Compound	Space group	Functional	Result
CuPt4	R-3m, No. 166	ML-DFT-r2SCAN	maximum spin moment within an atomic sphere 0.36 Bohr magnetons
orthorhombic YAlO3(001)/orthorhombic Na2PtO2(001) heterojunction	-	ML-r2SCAN+rVV10 with HSE06 band edges	CBM of the film relative to the substrate 2.15 eV